Estimates for ideal, clean interfaces

formula, functional, remark, result
P63/mmc Cd(10-11) on I4/mmm ZrAl3(001), ML-r2SCAN+rVV10, -, work of interfacial separation 1.9 J/m^2
KLaS2(10-14)/Ba2ZrO4(001), ML-r2SCAN+rVV10, -, work of interfacial separation 1.1 J/m^2
TmIn3(100)/HfRu(110), ML-r2SCAN+rVV10, -, work of interfacial separation 2.9 J/m^2
FePt(100)/LiBr(110), ML-r2SCAN+rVV10, this method failed a lab check: work of separation, work of interfacial separation 1 J/m^2
TmAu(111)/cubic CuI(110), ML-r2SCAN+rVV10, this method failed a lab check: work of separation, work of interfacial separation 1.6 J/m^2
MnPt(001)/TbZn(100), ML-r2SCAN+rVV10, -, work of interfacial separation 3.1 J/m^2
Au(001)/zircon-type ZrSiO4(100), ML-r2SCAN+rVV10, this method failed a lab check: a work of adhesion's change between two substrates, work of separation (WoS) 0.7 J/m^2
Lu(10-10)/Sn(101), ML-r2SCAN+rVV10, -, work of interfacial separation 2.7 J/m^2
Hf(10-11)/Ni3Se2(10-11), ML-r2SCAN+rVV10, -, work of interfacial separation 3.3 J/m^2
Li(100)/Co2B(110), ML-r2SCAN+rVV10, -, work of interfacial separation 2.9 J/m^2
NbIr3(110)/Zr3O(10-11), ML-r2SCAN+rVV10, -, work of interfacial separation 5.3 J/m^2
NbIr3(110)/TaN(10-11) [P-6m2], ML-r2SCAN+rVV10, -, work of interfacial separation 5.5 J/m^2
Mo(110)/scheelite-type PbWO4(001), ML-r2SCAN+rVV10, this method failed a lab check: a work of adhesion's change between two substrates, work of separation (WoS) 1.4 J/m^2
Hf5Si3(10-10)/ScB2(0001), ML-r2SCAN+rVV10, -, work of interfacial separation 5.5 J/m^2
Os(10-11)/ScRh3(100), ML-r2SCAN+rVV10, -, work of interfacial separation 5.6 J/m^2
Ti3SiC2(10-12)/SrSe(100), ML-r2SCAN+rVV10, this method failed a lab check: work of separation, work of interfacial separation 0.6 J/m^2
Fm-3m YSe(100) on Fm-3m Rh2P(111), ML-r2SCAN+rVV10, -, work of interfacial separation 2.1 J/m^2
InGaAs2(100) [zincblende (110)]/SrCl2(111), ML-r2SCAN+rVV10, -, work of interfacial separation 0.3 J/m^2
Hf5Si3(10-10)/TiB2(0001), ML-r2SCAN+rVV10, -, work of interfacial separation 5.5 J/m^2
Pm-3m Ni3Ge(111) on P-3m1 La2O3(0001), ML-r2SCAN+rVV10, this method failed a lab check: work of separation, work of interfacial separation 1.2 J/m^2
Im-3m K(100) on Pm-3m LaSn3(100), ML-r2SCAN+rVV10, -, work of interfacial separation 0.9 J/m^2
In(101)/Mg2Ge(110), ML-r2SCAN+rVV10, this method failed a lab check: work of separation, work of interfacial separation 1 J/m^2
Cd(0001)/FeB-type TiB(101), ML-r2SCAN+rVV10, "this method has passed no lab check, and failed one on pairs that react", work of separation (WoS) 2.1 J/m^2
Pb(110)/BaS3(100), ML-r2SCAN+rVV10, this method failed a lab check: work of separation, work of interfacial separation 0.5 J/m^2